To the reader: each result here is what a machine-learned model estimates the named functional would give, not a calculation or measurement. Some random noise has been added.

The ML-estimated r²SCAN bulk-to-interface transfer energy (dopant energy at the best interface site minus that in the semiconductor) for the H_i defect at the interface of Cr3Si (A15) on Si (110) (remark: an idealized interface) is -1.4 eV.
With exchange and correlation described by ML-estimated HSE, the E_b (neutral pair from neutral constituents, energy released on pairing) for the Pd-Ga pair (PdGe–GaGe) in zinc blende Si0.5Ge0.5 (an ordered alloy) is 0.7 eV.
Result for S on a host lattice site at the plane of contact between Cr3Ga (relaxed from COD 1524415) and Si (001) (remark: an idealized interface), ML-estimated r²SCAN level, interface segregation energy: about -1.90 eV.
For the binding energy for neutral defects (positive = bound) for a fluorine dopant on a germanium site neighboring a palladium dopant on a germanium site in zinc-blende Si₀.₅Ge₀.₅ (an ordered alloy), the ML-estimated HSE value is about 1.0 eV.
For the bulk-to-interface segregation energy for substitutional Si on the Ge site placed at the W-on-Ge (001) interface (remark: an idealized interface), the ML-estimated r²SCAN value is -0.21 eV.
Here the bulk-to-interface transfer energy (dopant energy at the best interface site minus that in the semiconductor) for Sc at an interstitial site at the boundary between Si (111) and a film of Lu3Si5 (AlB2 type with ordered vacancies) (remark: an idealized interface) is given by ML-estimated r²SCAN as 0.0 eV.
What does ML-estimated HSE give for the E<sub>bind</sub> (isolated defects minus complex) for neutral pair from neutral constituents of a defect pair of a vacant beryllium site and the lithium interstitial (Vac<sub>Be</sub>–Li<sub>i</sub>) in wurtzite beryllia? 9.7 eV.
The table lists the ML-estimated r2SCAN+rVV10 work of separation (relaxed separated slabs minus the joined interface, per unit area, with the impurity on its preferred side) for Pt-terminated delafossite-type PtCoO2 (0001) coated with Au (111), with B at a dose of 2.1e14 cm^-2 at the boundary (remark: this method has passed no lab check, and failed one on pairs that react) as 3.4 J m⁻².
For the segregation energy (best interface site versus semiconductor bulk, negative values favour pile-up) of the Hf5Si3/Ge (110) heterointerface hosting one O atom in an interstitial position (remark: an idealized interface), ML-estimated r²SCAN yields -1.18 eV.
Next is a substitutional Be atom at the Si (111) face beneath a layer of Y (remark: an idealized interface), where ML-estimated r²SCAN puts the interface segregation energy (referenced to the dopant inside the semiconductor, negative if the best interface site attracts it) at -1.55 eV.
With ML-estimated r2SCAN+rVV10, the work of separation (relaxed separated slabs minus the joined interface, per unit area, with the impurity on its preferred side) for the interface between NiAl (110) and rutile-type MgF2 (100) containing 8.6 S atoms per square nanometre (remark: this method failed a lab check: a work of adhesion's change between two substrates) is 0.4 J m⁻².
Within ML-estimated r²SCAN, the interfacial segregation energy for Ag at an interstitial site where Y meets Si (110) (remark: an idealized interface) comes to -3.3 eV.
Property: work of separation; system: Pb (001) on ζ-Fe2N-type Mo2C (111) with Cl at a coverage of 1.58 ML trapped beneath the film (remark: not checked against measurements); ML-estimated r²SCAN value: 1.1 J m⁻².
For a system consisting of HfO2 (210) (polar orthorhombic hafnia type) coated with Pd (001), with a sheet density of 1.1e15 B atoms per cm² at the boundary (remark: not checked against measurements), the ML-estimated r²SCAN relaxed separation work is 1.05 J m⁻².
For a Cu-on-Al substitution next to a Bi-on-O substitution (CuAl–BiO) in θ-aluminum oxide (No. 12), the E_bind (positive = bound) for neutral pair from neutral constituents expected from ML-estimated HSE is 4.32 eV.
For NiAl (110) on fluorite-type CoSi2 (110) with 9.2e14 Cl atoms per square centimetre trapped beneath the film (remark: not checked against measurements), the work of separation after relaxation expected from ML-estimated r²SCAN is 0.1 J m⁻².
If you need the total complex binding energy (summed formation energies of the neutral constituents minus that of the neutral cluster) for the dopant-decorated vacancy InB3V in diamond cubic silicon (Fd-3m), ML-estimated HSE gives 3.3 eV.
